# Properties predicted by machine learning for materials that may not exist

Calculations on Co(0001) on TiO2(001) (anatase structure) with ML-r2SCAN+rVV10 with HSE06 band edges yield an n-SBH of 0.3 eV.

Calculations on the Cr(110)/Ga2O3(100) (β-gallia type) interface with ML-r2SCAN+rVV10 with HSE06 band edges yield an n-SBH of 0.2 eV.

Calculations on the Y(0001)/Al2O3(11−20) (corundum type) interface with ML-r2SCAN+rVV10 with HSE06 band edges yield an n-SBH of 2.5 eV.

With ML-r2SCAN+rVV10 with HSE06 band edges, we obtain for the Cu(001)/antifluorite-structured Li2O(111) interface an n-SBH of 4.6 eV.

With ML-r2SCAN+rVV10 with HSE06 band edges, we obtain for the Pb(111)/Hf-terminated orthorhombic perovskite-structured SrHfO3(101) interface an n-SBH of 2.6 eV.

Calculations on the Ga(010)/orthorhombic perovskite-structured YAlO3(100) interface with ML-r2SCAN+rVV10 with HSE06 band edges yield an n-SBH of 3.1 eV.

Calculations on Rh(001) on Al-ended LiAlO2(101) (γ-LiAlO2 structure) with ML-r2SCAN+rVV10 with HSE06 band edges yield an n-SBH of 3.5 eV.

Calculations on the Cu(001)/fluorite-structured CaF2(110) interface with ML-r2SCAN+rVV10 with HSE06 band edges yield an n-SBH of 4.2 eV.

With ML-r2SCAN+rVV10 with HSE06 band edges, we obtain for the Ni(111)/orthorhombic perovskite-structured YAlO3(001) interface an n-SBH of 3.5 eV.

Calculations on the Zn(0001)/BaO-terminated cubic perovskite-structured BaTiO3(001) interface with ML-r2SCAN+rVV10 with HSE06 band edges yield an n-SBH of 1.0 eV.

Calculations on Bi(0001) on SnO2(100) (rutile structure) with ML-r2SCAN+rVV10 with HSE06 band edges yield an n-SBH of -0.6 eV.

With ML-r2SCAN+rVV10 with HSE06 band edges, we obtain for the Ti(0001)/scheelite-structured CaWO4(001) interface an n-SBH of 1.1 eV.

Calculations on RuAl(110) on CaWO4(001) (scheelite structure) with ML-r2SCAN+rVV10 with HSE06 band edges yield an n-SBH of 1.4 eV.

Calculations on the Bi(0001)/pseudobrookite-structured Ta3N5(011) interface with ML-r2SCAN+rVV10 with HSE06 band edges yield an n-SBH of 0.0 eV.

Calculations on Pt(001) on MgCO3(10−14) (calcite structure) with ML-r2SCAN+rVV10 with HSE06 band edges yield an n-SBH of 3.6 eV.

Calculations on the Ni(001)/Ga2O3(0001) (corundum type) interface with ML-r2SCAN+rVV10 with HSE06 band edges yield an n-SBH of 1.6 eV.